Formula & Symmetry & System & Functional & Remark & Result \\
\hline
orthorhombic BaMgF$_{4}$ & Pnma & (001) slab, from the bulk band edges & ML-DFT-HSE06 & - & E$_{vac}$ − E$_{VBM}$ 9.50 eV \\
1L-MoSe$_{2}$ supported on yttrium(10-10) & - & - & ML-r2SCAN+rVV10 & - & work per unit area to rigidly separate the interface 2.23 J/m^2 \\
tetragonal InMnB$_{2}$ & I-4m2 & - & ML-DFT-r2SCAN & - & estimated energy gap 0.00 eV \\
film of bismuth(0001) on TaN-terminated ditantalum nitride (−12−11) (ε-Fe2N type) & - & - & ML-r2SCAN+rVV10 & this method failed a lab check & interface separation energy 1.52 J/m^2 \\